Surrogate-model predictions

Compound, Space group, System, Theory, Migration barrier [eV]
hexagonal La2O3, P-3m1, "Se interstitial migration, 4+ charge state", surrogate r2SCAN, 2.1